Estimates, from a fitted model

# ML-estimated thermal conductivity [W m⁻¹ K⁻¹]; ML-estimated Debye temperature [K]; ML-estimated enthalpy of formation [eV/atom]; ML-estimated volume per atom [Å³]
In0.63Ga0.37P is 14.3, 339, -0.41, 23.4
Mn0.86Cd0.14Te is 1.66, 172, -0.53, 28.1
KBi3SeO4 is 1.03, 187, -1.23, 20.9
Ca0.92Mg0.08CO3 is 2.41, 503, -2.51, 11.66
CrAgSO is 0.94, 252, -1.13, 14.53
Sb8Br2O11 is 1.48, 221, -1.37, 18.66
Sc5Al0.04Pb2.96 is 1.97, 255, -0.63, 23.8
BeSnAs2 (I-42d, no. 122) is 10.9, 347, -0.19, 21.8
PrSbSe2O is 1.44, 213, -1.73, 23.2
Ge0.71Cr0.29 is 6.8, 420, -0.02, 15.02
LiHoS2 is 2.87, 312, -2.10, 20.5
Li2YLu0.9Fe0.1F8 is 3.65, 393, -3.93, 11.95
YAs2S is 7.3, 328, -1.27, 20.7
CuGeSb2 is 16.1, 231, 0.01, 25.9
TlO is 1.95, 164, -0.78, 17.60
NdV3O9 is 2.53, 350, -2.73, 13.79
Sc6Fe3Bi4Se18 is 1.27, 215, -1.05, 24.2
CeCdPO is 2.89, 298, -1.97, 19.59
Rb2TiAs4O13 (P-1, no. 2) is 1.86, 370, -1.86, 15.30
K2FeSeO4F3 is 1.90, 297, -1.95, 15.47
Dy2GeSe5 (Pbam, no. 55) is 0.99, 237, -1.43, 23.6
BaSrSi is 0.97, 202, -0.43, 35.6
K5Br9 is 0.95, 137, -1.48, 35.2
Li2ZrSeO6 is 3.56, 585, -2.22, 10.47